{"compound": "Pt3Al12Hf12Tb", "space_group": "P-3", "method": "ML-r²SCAN", "R(450 nm) [%]": 51.9}